# A fitted model's guesses for known or invented materials

ML-r²SCAN+rVV10 with HSE06 band edges run on SrTiN₂ (001) covered by AgSbF₆ (100) finished: valence offset (film less substrate) = -3.09 eV
ML-r2SCAN run on Sr₅Ca (P3̄m1, trigonal) finished: plasma frequency = 2.43 eV
ML-r²SCAN and r²SCAN+rVV10 run on BaSbSe₂F (Pmn2₁, orthorhombic) finished: static permittivity = 31.8
ML-r²SCAN+rVV10 run on Ta–Ca–Zr–O glass (22.8 at.% Ta, 5.3 at.% Ca, 3.1 at.% Zr and 68.7 at.% O) (remark: a learned potential made the glass) finished: formation energy = -3.16 eV/atom
an ML model of a dielectric-dependent hybrid + SOC run on β-AlGaO₃/β-Al₁.₅In₀.₅O₃ on a (001) β-AlIn₀.₅Ga₀.₅O₃ substrate (remark: this method failed a lab check) finished: electron barrier from the first layer into the second = -0.02 eV
ML-r2SCAN run on Rh₁₂Sc₂P₇ (P6̄, hexagonal) finished: phonon-limited resistivity at 300 K = 162 μΩ cm
ML-r2SCAN run on La–Al–Hf–Zr–O–N glass (15.3 at.% La, 13.6 at.% Al, 7.7 at.% Hf, 6 at.% Zr, 31 at.% O and 26.4 at.% N) (remark: a learned potential made the glass) finished: static dielectric constant = 21.2
ML-HSE06 run on amorphous Sr58Si35La7 oxynitride with 12% N (remark: a learned potential made the glass) finished: predicted gap with tail states = 3.91 eV
ML-r²SCAN+rVV10 run on Y–Pb–O–N glass (38.3 at.% Y, 7.8 at.% Pb, 31.3 at.% O and 22.6 at.% N) (remark: a learned potential made the glass) finished: formation energy = -2.58 eV/atom
ML-r2SCAN run on Re₂MgCd₂LiO₉(101̄4) (R3̄m, rhombohedral) finished: surface energy = 0.77 J/m2
ML-r²SCAN+rVV10 with HSE06 band edges run on AlZn₂CuTe₄ (I4̄2m, tetragonal), point defect Rh_Zn (remark: further charges may be stable) finished: transition level above valence band (0/-1) = 1.07 eV
ML-HSE06 + SOC run on In₀.₀₆₂₅Ga₀.₉₃₇₅As₀.₈₁₂₅Sb₀.₁₈₇₅/In₀.₆₂₅Al₀.₃₇₅As on a (110) GaSb substrate (remark: this method failed a lab check) finished: electron barrier from the first layer into the second = 0.33 eV
ML-r²SCAN+rVV10 run on Re (0001)–Ta₂O₅ (110) interface (remark: this method failed a lab check) finished: work of separation = 1.47 J/m²
ML-r2SCAN run on Ru₄Rh₄Zr₃ (Immm, orthorhombic) finished: predicted band gap = 0.00 eV
ML-r2SCAN run on Lu5ScWO12 (P2/c), temperature: 300 finished: mean lattice thermal conductivity with one isotope of each element at 300 K by the Boltzmann equation in r2SCAN = 4.0 W/(m K)
ML-r2SCAN run on Fe₂MgO₆ (P3̄1m, trigonal) finished: mean lattice thermal conductivity with one isotope of each element at 300 K by the Boltzmann equation in r2SCAN = 12.1 W/(m K)
ML-HSE06 + SOC run on Hg₀.₁₈₇₅Mg₀.₈₁₂₅Te/Zn₀.₃₇₅Cd₀.₆₂₅Te on a (001) CdTe substrate (remark: this method failed a lab check) finished: hole barrier from the first layer into the second = -0.48 eV
ML-r²SCAN+rVV10 run on B–Hf–Nb–O glass (25.9 at.% B, 7 at.% Hf, 4.1 at.% Nb and 63 at.% O) (remark: a learned potential made the glass) finished: formation energy = -2.81 eV/atom
ML-r²SCAN+rVV10 run on RbCaF₃ (100) on top of ε-GaSe (0001) (remark: this method failed a lab check) finished: work of separation = 0.26 J/m²
ML-r²SCAN+U run on Bi₃YO₆ (Ia3̄, cubic) finished: bulk modulus = 79 GPa
ML-r2SCAN run on CoAsTe(100) (P2₁/c, monoclinic) finished: work function = 4.81 eV
ML-r2SCAN run on Zr4Pt2N (Fd-3m), Pt and Zr on each other's sites, charge: 0 finished: energy to exchange two nearby atoms = 2.44 eV
ML-r2SCAN run on Rh₆PtAg₂Zn₂O₁₆ (Cmmm, orthorhombic) finished: energy of formation = -0.89 eV/atom
ML-HSE06 run on Ca6ThO8 (Fm-3m) finished: predicted band gap = 5.39 eV
ML-r2SCAN run on crystalline Zr₃Hf on top of amorphous Al₂O₃, with 7 interfacial O atoms per nm² (remark: a learned potential made the glass) finished: unrelaxed work of separation = 2.36 J/m²
ML-r2SCAN run on GaZr₄N₂(023) (Cmcm, orthorhombic) finished: work function = 3.39 eV
ML-r²SCAN+rVV10 run on BiSb2H6Au3 (P-3m1) finished: shear modulus = 11.1 GPa
ML-r²SCAN+rVV10 run on Sb8H5NO3 (P21/c) finished: hole mass = 0.63 m_e
ML-r2SCAN run on Rh₇Ru₂ZnVNb (Pmm2, orthorhombic) finished: predicted band gap = 0.00 eV
ML-RPBE run on GaPb₂Sm(101) (Pnma, orthorhombic) finished: adsorption energy of OOH by RPBE = 2.31 eV
ML-r²SCAN+rVV10 run on W₄VMnSe₁₂(100) (Amm2, orthorhombic) finished: surface energy = 0.18 J/m2
ML-r2SCAN run on In₃IrLa₂ (Cm, monoclinic) finished: energy of formation = -0.67 eV/atom